ML-r2SCAN predicts that Nb3PoBr3Cl4 (P3m1) has a r2SCAN-calculated ε_inf of 6.26. ML-r2SCAN and r2SCAN+rVV10 gives Ra3ZnIn2Te5S2 (P312) an electronic contribution to the dielectric constant of 6.22.